{"compound": "cubic YAlPtZn", "space_group": "F-43m, no. 216", "method": "ML-DFT-r2SCAN", "first (lowest) plasmon energy [eV]": 14.2}
{"compound": "tetragonal Hf2Fe2CoPdAl2", "space_group": "P-4m2, no. 115", "method": "ML-DFT-r2SCAN", "C12 [GPa]": 70}
{"compound": "monoclinic GaSnNbO6", "space_group": "P2_1/c, no. 14", "method": "ML-r2SCAN+rVV10", "predicted direct band gap [eV]": 3.09}
{"compound": "Zn5In12OsPt", "space_group": "R-3m", "method": "ML-DFT-r2SCAN", "luminous transmittance of a 10 nm thick film [%]": 16.0}